Surrogate-model predictions

With ML-HSE06, we obtain for Zr at an Al site next to a Cu interstitial in α-Al2O3 (remark: shallow levels aren't counted) a transition level above valence band (+1/0) of 6.22 eV.

Calculations on one Ca atom in place of a host Y atom as a nearest neighbour of the C-on-O substitution in cubic Y2O3 with ML-estimated HSE06 (remark: shallow levels aren't counted) yield a -1/-2 charge-state transition energy above the VBM of 3.78 eV.

With ML-predicted HSE06, we obtain for interstitial H beside substitutional Fe on the La sublattice in A-La2O3 (remark: shallow levels aren't counted) a location of ε(+2/+1) above the valence band edge of 0.88 eV.

Calculations on interstitial H next to interstitial Li in α-quartz SiO2 with ML-HSE06 (remark: shallow levels aren't counted) yield a ε(+2/0) above the valence band maximum of 3.59 eV.